Output of a DFT surrogate.

formula	method	remark	electron barrier [eV]
cubic GaSb(100) contacted by cubic V₃Sn(100)	ML-r2SCAN+rVV10 with HSE06 band edges	this method failed a lab check	0.6
tetragonal AuI(001) contacted by hexagonal Cd(0001)	ML-r2SCAN+rVV10 with HSE06 band edges	this method failed a lab check	0.9
P4/mmm Ba2Nb5O9(001) on I4/mmm BaO2(110)	ML-r2SCAN+rVV10 with HSE06 band edges	this method failed a lab check	1.0
I4/mmm Pa(101) on P63mc CdS(10-10)	ML-r2SCAN+rVV10 with HSE06 band edges	this method failed a lab check	0.0
monoclinic SrGeO₃(111̄) contacted by TiSi₂(001) [Fddd]	ML-r2SCAN+rVV10 with HSE06 band edges	this method failed a lab check	0.5
tetragonal MnF₂(110) contacted by cubic NbC(100)	ML-r2SCAN+rVV10 with HSE06 band edges	this method failed a lab check	2.0
tetragonal MnO₂(100) contacted by cubic Ni₃Ge(100)	ML-r2SCAN+rVV10 with HSE06 band edges	this method failed a lab check	0.2
cubic NaBr(100) contacted by fcc Ag(111)	ML-r2SCAN+rVV10 with HSE06 band edges	this method failed a lab check	2.1
P-31c Ti6O(0001) on R-3m B(10-11)	ML-r2SCAN+rVV10 with HSE06 band edges	this method failed a lab check	1.2
orthorhombic BaBr₂(001) contacted by TaN(101̄1) [P6̄m2]	ML-r2SCAN+rVV10 with HSE06 band edges	this method failed a lab check	0.8
cubic Y₃Al₅O₁₂(100) contacted by tetragonal WSi₂(001)	ML-r2SCAN+rVV10 with HSE06 band edges	this method failed a lab check	1.9
Cmcm Hf3AlN(001) on P-3m1 SrMg2As2(10-11), fit 3	ML-r2SCAN+rVV10 with HSE06 band edges	this method failed a lab check	0.3